Surrogate-model predictions

* o-HfO2 (Pca21), Zr at a site normally held by Hf as a nearest neighbour of S substituting for O: ML-estimated HSE06 binding energy (positive if they attract) (between neutral defects) 0.01 eV